Surrogate-model predictions

cubic LaRh2 (111)/hexagonal Be (0001) junction
functional: ML-r2SCAN+rVV10
ideal work of separation: 2.85 J m-2

orthorhombic MoO3 (100)/monoclinic AlNbO4 (001) junction
functional: ML-r2SCAN+rVV10
ideal work of separation: 0.31 J m-2